Machine-learning estimates, not calculations

bixbyite In2O3 (space group Ia-3), arsenic atom occupying an indium site paired with a fluorine interstitial by surrogate HSE06 → binding energy (positive if they attract) (between neutral defects) 2.01 eV
zinc-blende InP, complex of substitutional Ge on the In site and the B-on-In substitution at nearest-neighbour separation by surrogate HSE06 → neutral complex dissociation energy -0.08 eV
monoclinic HfO2, N on the O site paired with a Mn_i interstitial by ML-HSE06 → binding energy for E_F pinned at the conduction band's bottom -0.06 eV
hexagonal La2O3 (space group P-3m1), O at an interstitial site and the C-on-O substitution on neighbouring sites by ML-estimated HSE06 → pair binding energy (C_O(+6) + O_i(-2) → C_O–O_i(+4)) 3.69 eV
InGaZnO4 (space group P2/m), S_O-V_Zn complex, an ordered alloy by ML-predicted HSE06 → binding energy at E_F = the conduction band's bottom 0.71 eV
MgO (space group Fm-3m), nearest-neighbour pair of substitutional Li on the Mg site and Br occupying one O site by ML-predicted HSE06 → binding energy of the complex formed via Br_O(+2) + Li_Mg(+1) → Br_O–Li_Mg(+3) 1.57 eV
Hf0.5Zr0.5O2 in hafnia's polar orthorhombic form, with Hf and Zr in alternate (001) planes, Sc on Hf's site next to W on Zr's site by estimated HSE06 → binding energy (positive if they attract) (Sc_Hf(0) + W_Zr(+2) → Sc_Hf–W_Zr(+2)) 0.18 eV
4H-SiC, vacancy of Si next to interstitial Cu by estimated HSE06 → binding energy (positive if they attract) (Fermi level at the valence band's top) 1.94 eV